ML-r2SCAN+U and HSE06 predicts that Sr2As5OsPbO18 (Pnma, no. 62) has an electronic permittivity of 3.29.